Crystal, Method, Remark, Electron barrier [eV]
Pm-3m Ba3SnO(100) on I4/mmm Th2N2Te(103), ML-r2SCAN+rVV10 with HSE06 band edges, this method failed a lab check, 0.77
3C-Ag(100) contact to cubic SiC2N4(111), ML-r2SCAN+rVV10 with HSE06 band edges, this method failed a lab check, 3.12